According to ML-r2SCAN meta-GGA, Pt3In on ZnO(0001) has an interface energy of 0.96 J/m².
At the ML-r2SCAN meta-GGA level, triclinic ScTeS (P-1) shows a formation energy of -1.53 eV per atom.